Formula; Theory; Remark; Energy of formation [eV atom⁻¹]
O0.89Si0.08B0.03 glass (3.424 g/cm3); ML-r2SCAN+rVV10; a learned potential made the glass; -0.47